Values estimated by a neural network (not first-principles results)

At the ML model of the study of a defect (r2SCAN+rVV10, against HSE06's band edges) level, Br_Se in CdMg2S2Se (space group Cmc2_1, orthorhombic) (remark: further charges may be stable) shows an E_form (mid-gap Fermi level, growth conditions favoring the defect) of -0.04 eV. According to ML-r2SCAN+rVV10 with HSE06 band edges, Vac_Al in Al6Ba3Se18Y4 (space group Cc, monoclinic) (in the growth that favours it most) (remark: further charges may be stable) has a midgap formation energy of 1.23 eV. At the ML-r2SCAN with HSE06 band edges level, Sn_F in Ba2F2O9Ti4 (space group C2/m, monoclinic) (in the growth that favours it most) (remark: further charges may be stable) shows a midgap formation energy of 0.85 eV. At the ML model of the study of a defect (r2SCAN+rVV10, against HSE06's band edges) level, C_N in AsN3Th3 (space group R-3, rhombohedral) (remark: further charges may be stable) shows an E_form (mid-gap Fermi level, growth conditions favoring the defect) of 1.07 eV. At the ML model of the study of a defect (r2SCAN, against HSE06's band edges) level, H_i in strontium orthogermanate (Sr2GeO4) (space group Pna2_1, orthorhombic) (remark: further charges may be stable) shows an E_form (mid-gap Fermi level, growth conditions favoring the defect) of 0.55 eV. According to an ML model of the study of a defect (r2SCAN, against HSE06's band edges), Se on As's site in AgAsS2F2 (space group Cmmm) (remark: further charges may be stable) has an E_form (mid-gap Fermi level, growth conditions favoring the defect) of 1.36 eV. At the ML-r2SCAN+rVV10 with HSE06 band edges level, F on Te's site in Cd3BeTe4 (space group P-43m) (in the growth that favours it most) (remark: further charges may be stable) shows a midgap formation energy of 2.27 eV. At the ML-r2SCAN+rVV10 with HSE06 band edges level, Br_Se in AlCuSe4Sn (space group I-4, tetragonal) (in the growth that favours it most) (remark: further charges may be stable) shows a midgap formation energy of 0.99 eV. According to ML-r2SCAN+rVV10 with HSE06 band edges, Vac_Al in Al26GaP27 (space group F-43m, cubic) (in the growth that favours it most) (remark: further charges may be stable) has a midgap formation energy of 3.75 eV. At the ML model of the study of a defect (r2SCAN, against HSE06's band edges, with one trapped carrier's self-interaction removed) level, Sm_K in K3NaO9Re2 (space group P6_3/mmc, hexagonal) (remark: further charges may be stable) shows an E_form (mid-gap Fermi level, growth conditions favoring the defect) of -0.49 eV. At the ML-r2SCAN with HSE06 band edges level, Ga_Nd in GaNdO4Sr (space group P2_12_12_1, orthorhombic) (in the growth that favours it most) (remark: further charges may be stable) shows a midgap formation energy of 2.35 eV. At the ML model of the study of a defect (r2SCAN+rVV10, against HSE06's band edges) level, Na_i in Cu2MgSiTe4 (space group I-42m, tetragonal) (remark: further charges may be stable) shows an E_form (mid-gap Fermi level, growth conditions favoring the defect) of 1.58 eV. At the ML-r2SCAN+rVV10 with HSE06 band edges level, Vac_Co in BaCoNd2S5 (space group I4/mcm, tetragonal) (in the growth that favours it most) (remark: further charges may be stable) shows a midgap formation energy of 0.89 eV. At the ML-r2SCAN+rVV10 with HSE06 band edges level, Te_Sb in Ba5Sb4 (space group Cmce, orthorhombic) (in the growth that favours it most) (remark: further charges may be stable) shows a midgap formation energy of 0.33 eV. According to ML-r2SCAN with HSE06 band edges, Be on B's site in BAsO4 (space group P3121) (in the growth that favours it most) (remark: further charges may be stable) has a midgap formation energy of 0.31 eV. According to an ML model of the study of a defect (r2SCAN, against HSE06's band edges), Li_i in GeHf3O8 (space group I-42m, tetragonal) (remark: further charges may be stable) has an E_form (mid-gap Fermi level, growth conditions favoring the defect) of 1.78 eV. According to ML-r2SCAN+rVV10 with HSE06 band edges, Pt_Zr in zirconium(IV) sulfide (ZrS2) (space group R-3m, rhombohedral) (in the growth that favours it most) (remark: further charges may be stable) has a midgap formation energy of 1.41 eV. At the ML model of the study of a defect (r2SCAN, against HSE06's band edges) level, Ti on Si's site in SiC (space group P63mc) (remark: further charges may be stable) shows an E_form (mid-gap Fermi level, growth conditions favoring the defect) of 2.33 eV. At the ML model of the study of a defect (r2SCAN, against HSE06's band edges) level, H_i in indium(III) antimonide (InSb) (space group F-43m, cubic) (remark: further charges may be stable) shows an E_form (mid-gap Fermi level, growth conditions favoring the defect) of 1.61 eV. At the ML-r2SCAN with HSE06 band edges level, Cl_O in O8SrTe3 (space group P4_2/m, tetragonal) (in the growth that favours it most) (remark: further charges may be stable) shows a midgap formation energy of 2.00 eV. According to an ML model of the study of a defect (r2SCAN, against HSE06's band edges), Cr_Sn in In2P4SnZn (space group I-42m, tetragonal) (remark: further charges may be stable) has an E_form (mid-gap Fermi level, growth conditions favoring the defect) of 1.48 eV. According to ML-r2SCAN with HSE06 band edges, Fe on Ge's site in Ge (space group Fd-3m) (in the growth that favours it most) (remark: further charges may be stable) has a midgap formation energy of 2.01 eV. According to an ML model of the study of a defect (r2SCAN, against HSE06's band edges), C_S in magnesium sulphide (MgS) (space group Fm-3m, cubic) (remark: further charges may be stable) has an E_form (mid-gap Fermi level, growth conditions favoring the defect) of 3.31 eV. At the ML model of the study of a defect (r2SCAN, against HSE06's band edges) level, H_i in antifluorite dimagnesium carbide (remark: further charges may be stable) shows an E_form (mid-gap Fermi level, growth conditions favoring the defect) of 0.70 eV. According to ML-r2SCAN with HSE06 band edges, N_O in zinc indate (ZnIn2O4) (space group Fd-3m, cubic) (in the growth that favours it most) (remark: further charges may be stable) has a midgap formation energy of 2.84 eV. According to ML-r2SCAN with HSE06 band edges, Eu on Ca's site in Ca3(PO4)2 (space group R-3m) (in the growth that favours it most) (remark: further charges may be stable) has a midgap formation energy of 0.16 eV. At the ML-r2SCAN+rVV10 with HSE06 band edges level, Ga on Al's site in Al7GaP8 (space group F-43m) (in the growth that favours it most) (remark: further charges may be stable) shows a midgap formation energy of -0.02 eV. According to ML-r2SCAN with HSE06 band edges, F_Se in copper niobium selenide (Cu3NbSe4) (space group I-42m, tetragonal) (in the growth that favours it most) (remark: further charges may be stable) has a midgap formation energy of 1.81 eV. At the ML-r2SCAN with HSE06 band edges level, Er on Ho's site in Li3HoAs2 (space group P-3m1) (in the growth that favours it most) (remark: further charges may be stable) shows a midgap formation energy of -0.04 eV. According to an ML model of the study of a defect (r2SCAN, against HSE06's band edges), Al_Ti in GeO8Ti3 (space group C222, orthorhombic) (remark: further charges may be stable) has an E_form (mid-gap Fermi level, growth conditions favoring the defect) of 0.58 eV. At the ML model of the study of a defect (r2SCAN, against HSE06's band edges) level, Ho_Sr in MgN2Sr2 (space group Ibam, orthorhombic) (remark: further charges may be stable) shows an E_form (mid-gap Fermi level, growth conditions favoring the defect) of 0.39 eV. According to ML-r2SCAN with HSE06 band edges, Li_Mg in AgGaMg2S4 (space group I-42m, tetragonal) (in the growth that favours it most) (remark: further charges may be stable) has a midgap formation energy of 0.09 eV.